## neodymium indate (space group No. 33)
ML-DFT-r2SCAN results
widest phonon gap: 8 cm-1